| Formula | Space group | Method | F_vib(200 K) [meV per atom] |
|---|---|---|---|
| Ca10V3O12(SbO4)3I2 | P-6 | ML-r2SCAN | 49.2 |